Machine-learning estimates, not calculations

| compound | method | work of separation per unit area [J m⁻²] |
|---|---|---|
| P-4m2 InGaSb2(100) [zincblende (110)] on I4/mmm Ca4Bi2O(001) | ML-r2SCAN+rVV10 | 0.48 |